TaNb4Ga (100) surface (Cmmm, #65)
functional: ML-r2SCAN
workfunction: 4.57 eV

Cr4GaSb3 (0001) surface (P63/mmc, #194)
functional: ML-r2SCAN
workfunction: 4.23 eV

LiW3Te3 (001) surface (Pnma, #62)
functional: ML-r²SCAN+rVV10
workfunction: 4.08 eV

Mg2InAl4 (130) surface (Imm2, #44)
functional: ML-r2SCAN
workfunction: 3.94 eV

ZrIn (001) surface (P4/mmm, #123)
functional: ML-r2SCAN
workfunction: 4.19 eV

NbMg2N3 (110) surface (P4/nmm, #129)
functional: ML-r2SCAN
workfunction: 3.69 eV

Pd7AgSe2 (109) surface (I4/mmm, #139)
functional: ML-r²SCAN+rVV10
workfunction: 5.04 eV

Ba2SrCu (010) surface (Cmcm, #63)
functional: ML-r²SCAN+rVV10
workfunction: 2.49 eV

Ba2Mn3Si5 (101) surface (P4/mnc, #128)
functional: ML-r2SCAN
workfunction: 3.25 eV

Y5MgRu4 (103) surface (P4/mmm, #123)
functional: ML-r2SCAN
workfunction: 3.36 eV

TiMo2C2 (010) surface (C2/c, #15)
functional: ML-r2SCAN
workfunction: 3.87 eV

KCu3Sb2 (20-5) surface (C2/m, #12)
functional: ML-r2SCAN
workfunction: 3.82 eV

Ir4GaS8 (F-43m), (100) surface
functional: ML-r2SCAN
workfunction: 5.43 eV

Cd3Si (110) surface (Pm-3m, #221)
functional: ML-r2SCAN
workfunction: 4.04 eV

Sr2Ir2Cu4P5 (I4/mmm), (101) surface
functional: ML-r2SCAN
workfunction: 4.29 eV

NbCa2Si (101) surface (P42/n, #86)
functional: ML-r2SCAN
workfunction: 2.78 eV

MnTeSe4 (001) surface (Pm, #6)
functional: ML-r2SCAN
workfunction: 5.20 eV

YMgAlSc6 (013) surface (Pmma, #51)
functional: ML-r2SCAN
workfunction: 3.49 eV

Ag2Pt6P (103) surface (Immm, #71)
functional: ML-r2SCAN
workfunction: 5.22 eV

ThCr2Si2C (113) surface (P4/mmm, #123)
functional: ML-PBEsol
workfunction: 4.00 eV

Y2NbC2 (10-13) surface (P-3m1, #164)
functional: ML-PBEsol
workfunction: 3.05 eV

CaMg2Ni9 (R-3m), (01-12) surface
functional: ML-r2SCAN
workfunction: 3.96 eV

Zr3In2CuAl3 (10-10) surface (P-62m, #189)
functional: ML-r2SCAN
workfunction: 4.01 eV

Mn2InAl (110) surface (Fm-3m, #225)
functional: ML-r2SCAN
workfunction: 4.36 eV